Approximate values: calculated results with some random noise added.

With approximate r²SCAN, the upper bound on the migration barrier (within the (2 0 -1) plane) for Cl migration by the interstitial mechanism in Ga2O3 (C2/m, β-phase, charge +1) is 1.88 eV.
Method: approximate r²SCAN+rVV10 with HSE06 band edges; property: valence offset (film less substrate); structure: P42/nmc ZrO2(101) on P21/m V2O5(001); value: about 2.0 eV.
Q: What is the approximate r²SCAN solute-vacancy binding energy (positive if they attract) for diffusion of the Zr_Mo-Va_Mo complex in Mo (Im-3m, bcc)? A: 0.12 eV.
For the Li–vacancy complex (Li_Zn–Va_Zn) in wurtzite ZnO (P6_3mc) (remark: Li_Zn–v_Zn(+1) can rearrange into a lower defect), the approximate PBE0 transition level above valence band (+1/0) is 0.6 eV.
This section concerns a film of crystalline MoNb on alumina, interfacial oxygen 2 nm⁻² (remark: a learned potential made the glass), whose unrelaxed work of separation in approximate r²SCAN is about 1.71 J/m².
The approximate r²SCAN+rVV10 with HSE06 band edges prediction for the electron barrier from the lower sheet into the upper of 1L-WTeSe/1L-zirconium diselenide is about 0.81 eV.
The predicted electron barrier for Pmmn Cu3Al(001) on Pnma SrCaSn(001) (remark: this method failed a lab check: a barrier's change between two metals on one substrate), using approximate r²SCAN+rVV10 with HSE06 band edges, is 0.73 eV.
At the approximate r²SCAN level, the partition energy (inside Ge less inside Si0.25Ge0.75) for Tl in place of Ge or Si at the interface of Ge on Si0.25Ge0.75(001) (1.59×10¹⁴ per cm²) (remark: the alloy is an ordered stand-in) is about 0.0 eV.
Result for a substitutional Se impurity (Ge or Si site) at the Ge-on-Si(110) interface (1.59×10¹⁴ cm⁻²), approximate r²SCAN level, partition energy (inside Ge less inside Si): -0.20 eV.
Using approximate r²SCAN, we find that the top of the highest hop in which the guest moves for diffusion of the Ge_C-Va_C complex in C (Fd-3m, diamond-cubic, -2 charge state) is 8.79 eV.
